{"compound": "Sr on N-terminated diamond(001)", "method": "ML-DFT-r2SCAN", "specific interfacial energy [J m⁻²]": 1.60}
{"compound": "amorphous niobium aluminum titanium oxide (Al/(Nb+Al+Ti) = 0.38, Ti/(Nb+Al+Ti) = 0.1)", "method": "ML-r2SCAN with HSE06's shift", "remark": "a learned potential made the glass; this method failed a lab check", "predicted Tauc gap [eV]": 4.27}
{"compound": "melt-quenched amorphous Si30.2Sn6.1Nb1.9O30.9N30.9", "method": "ML-r2SCAN+rVV10", "remark": "a learned potential made the glass", "volumetric mass density [g/cc]": 3.53}
{"compound": "Lu2Nb3AlO12", "space_group": "P4/mmm, tetragonal", "system": "lutetium–niobium anti-site defect pair, charge: 0", "method": "ML-DFT-r2SCAN", "site-exchange energy for two neighboring atoms [eV]": 1.49}
{"compound": "cesium sodium scandium chloride", "space_group": "Fm-3m, cubic", "method": "ML-r2SCAN+rVV10", "electron effective mass [mₑ]": 4.8}
{"compound": "CsNiHfS3", "space_group": "P-1", "system": "at 300 K", "method": "ML-DFT-r2SCAN", "κL (isotopically pure) [W/(m K)]": 1.93}
{"compound": "amorphous zirconium tantalum hafnium titanium oxide (Ta/(Zr+Ta+Hf+Ti) = 0.23, Hf/(Zr+Ta+Hf+Ti) = 0.21, Ti/(Zr+Ta+Hf+Ti) = 0.17)", "method": "ML-r2SCAN with HSE06's shift", "remark": "a learned potential made the glass; this method failed a lab check", "predicted Tauc gap [eV]": 4.47}
{"compound": "Hf5Zn3Co3Cu3As4", "space_group": "F-43m, cubic", "method": "ML-DFT-r2SCAN", "Drude plasma energy ħΩ_p [eV]": 1.34}
{"compound": "AlAs(111)B/PtF4(100), fit 2", "method": "ML-r2SCAN+rVV10 with HSE06 band edges", "band offset VBM(AlAs) − VBM(PtF4) [eV]": 1.33}
{"compound": "GeSe2", "space_group": "P21/c", "system": "Cl on Se's site", "method": "ML-DFT-HSE06", "remark": "further charges may be stable", "(+/0) defect level above the top of the valence band [eV]": 1.42}
{"compound": "CsRbWO4", "space_group": "Cmme, orthorhombic", "method": "ML-DFT-r2SCAN", "predicted bandgap energy [eV]": 5.31}
{"compound": "a-Se-In (8 at.% In, balance Se)", "method": "ML-r2SCAN+rVV10", "remark": "a learned potential made the glass", "volumetric mass density [g/cc]": 4.47}
{"compound": "a-Te-S-Si (25 at.% S and 7 at.% Si, balance Te)", "method": "ML-DFT-r2SCAN", "remark": "a learned potential made the glass", "static relative permittivity": 27.0}
{"compound": "amorphous aluminum hafnium silicon lanthanum oxide (Hf/(Al+Hf+Si+La) = 0.29, Si/(Al+Hf+Si+La) = 0.09, La/(Al+Hf+Si+La) = 0.05)", "method": "ML-r2SCAN+rVV10", "remark": "a learned potential made the glass", "volumetric mass density [g/cc]": 5.43}
{"compound": "a-AlYHfON (26.4 at.% Al, 10.9 at.% Y, 4.6 at.% Hf, 44.2 at.% O and 14 at.% N)", "method": "ML-DFT-r2SCAN", "remark": "a learned potential made the glass", "static relative permittivity": 13.3}
{"compound": "BaMg2MoN4", "space_group": "Pmn21, orthorhombic", "method": "ML-DFT-r2SCAN", "predicted bandgap energy [eV]": 2.81}